Estimated by a model fitted to DFT

{"compound": "P63/mmc Ti2GaN(0001) on Cmcm ScGe2(021)", "method": "ML-predicted r2SCAN+rVV10", "ideal work of separation (W_sep) [J/m^2]": 3.89}
{"compound": "tungsten(110) deposited on bismuth oxychloride (001)", "method": "ML-predicted r2SCAN+rVV10", "remark": "this method failed a lab check: a work of adhesion's change between two substrates", "separation work [J/m^2]": 0.6}
{"compound": "film of Ga4GeO8(001) on Mg2NF(001)", "method": "ML-predicted r2SCAN+rVV10", "ideal work of separation (W_sep) [J/m^2]": 1.67}
{"compound": "film of Sr3BiN(110) on cubic lanthanum aluminate (110)", "method": "ML-predicted r2SCAN+rVV10", "ideal work of separation (W_sep) [J/m^2]": 0.75}
{"compound": "film of Y2BiO2(001) on Sr2Ru3O10(10-1)", "method": "ML-predicted r2SCAN+rVV10", "ideal work of separation (W_sep) [J/m^2]": 3.81}
{"compound": "film of vanadium(100) on V3Sn(100)", "method": "ML-predicted r2SCAN+rVV10", "ideal work of separation (W_sep) [J/m^2]": 4.43}
{"compound": "film of cubic zirconia(110) on barium magnesium niobate (11-20)", "method": "ML-predicted r2SCAN+rVV10", "ideal work of separation (W_sep) [J/m^2]": 1.72}
{"compound": "lead(111) deposited on YB-terminated yttrium diboride (11−21)", "method": "ML-predicted r2SCAN+rVV10", "remark": "this method has passed no lab check, and failed one on pairs that react", "separation work [J/m^2]": 1.32}
{"compound": "P21/m HfTe3(001) on Pbam Y4C5(010)", "method": "ML-predicted r2SCAN+rVV10", "ideal work of separation (W_sep) [J/m^2]": 1.58}
{"compound": "Fm-3m NdTe(100) on Fm-3m Ni(111)", "method": "ML-predicted r2SCAN+rVV10", "ideal work of separation (W_sep) [J/m^2]": 2.29}
{"compound": "film of LaZn(110) on calcium pyrotantalate (110)", "method": "ML-predicted r2SCAN+rVV10", "remark": "this method failed a lab check: work of separation", "ideal work of separation (W_sep) [J/m^2]": 1.31}
{"compound": "film of Fe3Al2Si4(010) on titanium(0001)", "method": "ML-predicted r2SCAN+rVV10", "ideal work of separation (W_sep) [J/m^2]": 4.11}
{"compound": "niobium(110) deposited on strontium fluoride (111)", "method": "ML-predicted r2SCAN+rVV10", "remark": "this method failed a lab check: a work of adhesion's change between two substrates", "separation work [J/m^2]": 0.59}
{"compound": "film of copper indium oxide (01-12) on AlGaN2(010) [wurtzite (10-10)]", "method": "ML-predicted r2SCAN+rVV10", "ideal work of separation (W_sep) [J/m^2]": 1.44}
{"compound": "Pm-3m CoAl(110) on Pm-3m TlCl(110)", "method": "ML-predicted r2SCAN+rVV10", "remark": "this method failed a lab check: work of separation", "ideal work of separation (W_sep) [J/m^2]": 0.66}
{"compound": "F-43m CdSe(100) on P4/nmm LaOBr(001)", "method": "ML-predicted r2SCAN+rVV10", "ideal work of separation (W_sep) [J/m^2]": 0.41}
{"compound": "film of LiPb(11-20) on Ru5Si3(010)", "method": "ML-predicted r2SCAN+rVV10", "ideal work of separation (W_sep) [J/m^2]": 2.11}
{"compound": "film of molybdenum disilicide (001) on cobalt distannide (101)", "method": "ML-predicted r2SCAN+rVV10", "ideal work of separation (W_sep) [J/m^2]": 1.98}
{"compound": "film of Ca2Pt3O8(0001) on hafnium diselenide (0001)", "method": "ML-predicted r2SCAN+rVV10", "ideal work of separation (W_sep) [J/m^2]": 0.37}
{"compound": "Fm-3m Pt(100) on P213 PtAl(100)", "method": "ML-predicted r2SCAN+rVV10", "ideal work of separation (W_sep) [J/m^2]": 3.88}
{"compound": "Al(111) on Al-ended Nb2AlC(0001) (211 MAX structure)", "method": "ML-predicted r2SCAN+rVV10", "remark": "this method has passed no lab check, and failed one on pairs that react", "separation work [J/m^2]": 2.38}
{"compound": "film of Ta2Te3(20-1) on Ti5Se4(110)", "method": "ML-predicted r2SCAN+rVV10", "ideal work of separation (W_sep) [J/m^2]": 0.61}
{"compound": "film of indium nitride (11-20) on TiPtGe(100)", "method": "ML-predicted r2SCAN+rVV10", "ideal work of separation (W_sep) [J/m^2]": 3.18}
{"compound": "film of PtCoO2(0001) on lanthanum hexaboride (111)", "method": "ML-predicted r2SCAN+rVV10", "ideal work of separation (W_sep) [J/m^2]": 4.87}
{"compound": "film of Mo2GaC(10-10) on Ti2GaN(10-10)", "method": "ML-predicted r2SCAN+rVV10", "ideal work of separation (W_sep) [J/m^2]": 4.04}
{"compound": "film of Hf5Ge3(0001) on cadmium chloride (0001)", "method": "ML-predicted r2SCAN+rVV10", "remark": "this method failed a lab check: work of separation", "ideal work of separation (W_sep) [J/m^2]": 0.93}
{"compound": "film of NdMg2(100) on LaRu2(100)", "method": "ML-predicted r2SCAN+rVV10", "ideal work of separation (W_sep) [J/m^2]": 2.94}
{"compound": "film of Gd2BiO2(001) on potassium oxide (111)", "method": "ML-predicted r2SCAN+rVV10", "remark": "this method failed a lab check: work of separation", "ideal work of separation (W_sep) [J/m^2]": 2.01}
{"compound": "film of NbAu2(10-10) on yttrium fluorosulfide (0001)", "method": "ML-predicted r2SCAN+rVV10", "remark": "this method failed a lab check: work of separation", "ideal work of separation (W_sep) [J/m^2]": 1.36}
{"compound": "P4/mmm MnIr(112) on Pnma Sr2Ge(100)", "method": "ML-predicted r2SCAN+rVV10", "remark": "this method failed a lab check: work of separation", "ideal work of separation (W_sep) [J/m^2]": 2.09}
{"compound": "film of SrPd2(111) on CuAu3(111)", "method": "ML-predicted r2SCAN+rVV10", "ideal work of separation (W_sep) [J/m^2]": 2.17}
{"compound": "film of Nb3Te(111) on Bi2GeTe4(0001)", "method": "ML-predicted r2SCAN+rVV10", "remark": "this method failed a lab check: work of separation", "ideal work of separation (W_sep) [J/m^2]": 2.2}